Output of a DFT surrogate:

With ML-r2SCAN, we obtain for CuAu2Ir3 (#65) a N(E_F) of 0.7 per eV per atom.
With ML-r2SCAN, we obtain for SrZnS2 (#62) a predicted min. direct gap of 2.7 eV.
With ML-r2SCAN, we obtain for Zr2Pd2InP (#122) a below-gap reflectance of 0.41.
With ML-r2SCAN, we obtain for MgTaP2 (R-3m) a Fermi-level density of states of 0.41 per eV per atom.